Calculated results with some random noise added

4H-SiC (P63mc), chlorine at a carbon site next to a fluorine interstitial; approximate HSE06; position of the 0/-1 level above the VBM: 2.93 eV
HfSiO4 (I41/amd), Ti substituting for Hf next to Y at a site normally held by Hf; approximate HSE06; thermodynamic charge transition level (+1/0) from the valence band: -0.15 eV
monoclinic HfO2, Al on Hf's site next to Lu on Hf's site; approximate HSE06 (remark: the host may rearrange around Al_Hf–Lu_Hf(0)); 0/-2 charge-state transition energy above the VBM: 1.38 eV
c-BN, N vacancy; approximate HSE06 (remark: v_N(-3) can rearrange into a lower defect; v_N(-3) has rearranged away from the named sites; v_N can rearrange into a lower defect; at or just beyond a band edge in HSE06); -1/-3 level, VBM-referenced: 6.15 eV
zinc-blende GaAs, Ga replacing an As atom next to O on the As site; approximate HSE06 (remark: the host may rearrange around Ga_As–O_As(-3); at or just beyond a band edge in HSE06); transition level above valence band (-1/-3): 1.47 eV
rutile SnO2, Sn vacancy immediately neighbouring Nb occupying one Sn site; approximate HSE06 (remark: the host may rearrange around Nb_Sn–v_Sn(0); Nb_Sn–v_Sn can rearrange into a lower defect); energy of the 0/-2 transition above the valence band top: 2.13 eV
wurtzite GaN, C on the Ga site paired with a missing Ga atom; approximate HSE06; +2/+1 ionization level above the VBM: 0.45 eV
α-Al2O3, Ti at a site normally held by Al immediately neighbouring one Zn atom in place of a host Al atom; approximate HSE06; thermodynamic -1/-2 level above the valence band: 6.48 eV
C (Fd-3m), one C atom in an interstitial position next to one Mg atom in place of a host C atom; approximate HSE06 (remark: Mg_C–C_i(+2) has rearranged away from the named sites; Mg_C–C_i(+1) has rearranged away from the named sites); +2/+1 level, VBM-referenced: 2.44 eV
Si2N2O (Cmc21), substitutional P on the Si sublattice paired with a H atom at an interstitial site; approximate HSE06 (remark: P_Si–H_i(+2) is lower with its parts further apart); position of the +2/0 level above the VBM: 2.47 eV
bixbyite Sc2O3, complex of nitrogen at an oxygen site and zirconium substituting for scandium; approximate HSE06; transition level above valence band (+1/0): 1.92 eV
wurtzite ZnO, F-on-O substitution paired with a vacancy on the Zn sublattice at nearest-neighbour distance; approximate HSE06; transition level above valence band (0/-1): 0.33 eV